At the ML-r²SCAN shifted to the HSE06 gap level, C₂Cs₂O₁₅SrTe₃ (P2₁2₁2) shows a refractive index at long wavelengths of 1.8.